{"compound": "orthorhombic AlPt5Zr", "space_group": "Cmmm, orthorhombic", "method": "ML-r2SCAN meta-GGA", "plasma energy ħω_p [eV]": 3.9}
{"compound": "monoclinic N2O3Sn8", "space_group": "C2/m, monoclinic", "method": "ML-r2SCAN meta-GGA", "intraband plasma energy at the r2SCAN level [eV]": 2.1}
{"compound": "monoclinic AuCu2Zn2", "space_group": "C2/m, monoclinic", "method": "ML-r2SCAN meta-GGA", "plasma energy ħω_p [eV]": 8.4}
{"compound": "tetragonal Ba3MgPd2", "space_group": "P4/mmm, tetragonal", "method": "ML-r2SCAN meta-GGA", "plasma energy ħω_p [eV]": 3.0}
{"compound": "La2MgCo4", "space_group": "Cmmm", "method": "ML-r2SCAN meta-GGA", "plasma energy ħω_p [eV]": 2.4}
{"compound": "orthorhombic Ag2Al6V", "space_group": "Immm, orthorhombic", "method": "ML-r2SCAN meta-GGA", "plasma energy ħω_p [eV]": 3.5}
{"compound": "orthorhombic Ir11MgSi12Y8", "space_group": "P212121, orthorhombic", "method": "ML-r2SCAN meta-GGA", "plasma energy ħω_p [eV]": 2.2}
{"compound": "triclinic AsGeRhSiV4", "space_group": "P-1, triclinic", "method": "ML-r2SCAN meta-GGA", "plasma energy ħω_p [eV]": 1.8}
{"compound": "monoclinic Ni4TaZn2", "space_group": "Pc, monoclinic", "method": "ML-r2SCAN meta-GGA", "plasma energy ħω_p [eV]": 3.1}
{"compound": "rhombohedral PrSc3Te2", "space_group": "R-3m, rhombohedral", "method": "ML-r2SCAN meta-GGA", "intraband plasma energy at the r2SCAN level [eV]": 2.5}
{"compound": "orthorhombic Co2In2Mn", "space_group": "Immm, orthorhombic", "method": "ML-r2SCAN meta-GGA", "plasma energy ħω_p [eV]": 3.8}
{"compound": "trigonal Al6Ge4MoTi8", "space_group": "P-3m1, trigonal", "method": "ML-r2SCAN meta-GGA", "plasma energy ħω_p [eV]": 2.3}
{"compound": "monoclinic Ca4Co2Pt5", "space_group": "P2/m, monoclinic", "method": "ML-r2SCAN meta-GGA", "plasma energy ħω_p [eV]": 2.8}
{"compound": "orthorhombic Au3Ca2In5", "space_group": "Cmc21, orthorhombic", "method": "ML-r2SCAN meta-GGA", "plasma energy ħω_p [eV]": 4.0}
{"compound": "orthorhombic Mg5PtRh2", "space_group": "Pbam, orthorhombic", "method": "ML-r2SCAN meta-GGA", "plasma energy ħω_p [eV]": 3.9}
{"compound": "orthorhombic Al2CoGaLa", "space_group": "Imm2, orthorhombic", "method": "ML-r2SCAN meta-GGA", "plasma energy ħω_p [eV]": 3.1}
{"compound": "TaWZn2", "space_group": "P4/mmm", "method": "ML-r2SCAN meta-GGA", "plasma energy ħω_p [eV]": 5.5}
{"compound": "tetragonal BiCu2Pd5", "space_group": "I4mm, tetragonal", "method": "ML-r2SCAN meta-GGA", "plasma energy ħω_p [eV]": 4.0}
{"compound": "rhombohedral OSb3Si6Te4Th2", "space_group": "R-3m, rhombohedral", "method": "ML-r2SCAN+rVV10", "plasma energy ħω_p [eV]": 1.6}
{"compound": "LaCu2Ge2", "space_group": "P4/nmm", "method": "ML-r2SCAN meta-GGA", "plasma energy ħω_p [eV]": 4.7}
{"compound": "hexagonal Au2Cd3K", "space_group": "P6/mmm, hexagonal", "method": "ML-r2SCAN meta-GGA", "plasma energy ħω_p [eV]": 6.1}
{"compound": "rhombohedral Ni3Pt2Sn", "space_group": "R3m, rhombohedral", "method": "ML-r2SCAN meta-GGA", "plasma energy ħω_p [eV]": 4.6}
{"compound": "tetragonal Hf2PdSb3", "space_group": "P-4m2, tetragonal", "method": "ML-r2SCAN meta-GGA", "plasma energy ħω_p [eV]": 4.1}
{"compound": "orthorhombic AuMnSe2", "space_group": "Ibam, orthorhombic", "method": "ML-r2SCAN+rVV10", "plasma energy ħω_p [eV]": 1.1}
{"compound": "orthorhombic CaIn4Pd", "space_group": "Pmma, orthorhombic", "method": "ML-r2SCAN meta-GGA", "plasma energy ħω_p [eV]": 4.2}
{"compound": "orthorhombic AuGa3Sr2", "space_group": "Pmm2, orthorhombic", "method": "ML-r2SCAN meta-GGA", "plasma energy ħω_p [eV]": 4.2}
{"compound": "orthorhombic AuSbSe", "space_group": "Pmn21, orthorhombic", "method": "ML-r2SCAN+rVV10", "plasma energy ħω_p [eV]": 2.9}
{"compound": "tetragonal MgNi5Ti4", "space_group": "P4/mmm, tetragonal", "method": "ML-r2SCAN meta-GGA", "plasma energy ħω_p [eV]": 4.1}
{"compound": "TiMnIrMg", "space_group": "F-43m", "method": "ML-r2SCAN meta-GGA", "plasma energy ħω_p [eV]": 3.6}
{"compound": "orthorhombic Au5PdZn6", "space_group": "Cmcm, orthorhombic", "method": "ML-r2SCAN meta-GGA", "plasma energy ħω_p [eV]": 7.9}
{"compound": "orthorhombic CaCuGe2", "space_group": "Cmcm, orthorhombic", "method": "ML-r2SCAN meta-GGA", "plasma energy ħω_p [eV]": 5.0}
{"compound": "Zr13IrC10", "space_group": "Imm2", "method": "ML-r2SCAN meta-GGA", "plasma energy ħω_p [eV]": 2.3}